Formula; Symmetry; Case; Theory; Remark; Result
SrMoO₄; C2/c, no. 15; T/K = 300; ML-DFT (r2SCAN); -; isotopically pure lattice thermal conductivity 2.8 W m-1 K-1
amorphous SiO2/HfO2 with an oxide layer of 50% Nb and 50% Gd; -; -; ML-DFT (r2SCAN); "a learned potential made the glass; this method failed a lab check; the HfO2 is largely crystalline"; ΔVt -0.21 V
amorphous Si69Zr31 oxide; -; -; ML-DFT (r2SCAN); a learned potential made the glass; low-frequency dielectric constant 6.9
ZnTi(BO₃)₂; R3̄, no. 148; -; ML-hybrid DFT (HSE06); -; ion-clamped dielectric constant 4.0
Ti₂CuAu₂; P4/nmm, no. 129; Au_Ti–Ti_Au double antisite, charge: 0; ML-DFT (r2SCAN); -; defect formation energy E_form of a closely spaced antisite pair 1.4 eV
HfNi₂Si₂/beryllium telluride (001) stack; -; -; ML-DFT (r2SCAN); -; interfacial energy per unit area (γ_int) 1.3 J/m²
ZrPdZn; Immm, no. 71; -; ML-r2SCAN, quasi-harmonic to first order; -; r²SCAN orientation-averaged coefficient of linear thermal expansion at 300 K 12 ppm/K
In₀.₁₈₇₅Ga₀.₈₁₂₅As₀.₆₂₅P₀.₃₇₅/InAlAs (In fraction 0.8125) interface grown on GaSb(001); -; -; ML-HSE06+SOC; this method failed a lab check; valence band offset of In₀.₁₈₇₅Ga₀.₈₁₂₅As₀.₆₂₅P₀.₃₇₅ with respect to In₀.₈₁₂₅Al₀.₁₈₇₅As 0.3 eV
a-Sb₄Te₆₇S₂₉ (at.%); -; -; ML-r2SCAN+rVV10; a learned potential made the glass; energy of formation ΔEf 0.1 eV/atom
Zn₃MnFe₈O₁₆; P4̄m2, no. 115; -; ML-r2SCAN+U; -; estimated bandgap 1.2 eV
amorphous SiO₂/HfO₂ gate stack with 75% Ta–25% Hg oxide dipole layer; -; -; ML-DFT (r2SCAN); "a learned potential made the glass; this method failed a lab check; the HfO2 is largely crystalline"; ΔVt -0.52 V
K₀.₅Ag₀.₅Nb₀.₇₅Sb₀.₂₅O₃/sodium antimonate interface grown on K₀.₅Ag₀.₅TaO₃(001); -; -; an ML model of a dielectric-dependent hybrid+SOC; this method failed a lab check; conduction band offset of NaSbO₃ with respect to K₀.₅Ag₀.₅Nb₀.₇₅Sb₀.₂₅O₃ -0.8 eV
SnV₂O₅; Cc, no. 9; T/K = 300; ML-r2SCAN+U; -; isotopically pure lattice thermal conductivity 11 W m-1 K-1
Na₄PdAs₂S₈; P1̄, no. 2; -; ML-r2SCAN+rVV10; -; effective mass of electrons 1.9 m0
SrCa3Se4; P4/mmm; -; ML-r2SCAN+rVV10; without LO-TO splitting; highest-frequency Γ mode without LO–TO splitting 228 1/cm
BaSrOTe; Pnma, no. 62; -; ML-r2SCAN+rVV10; -; hole effective mass 0.9 m0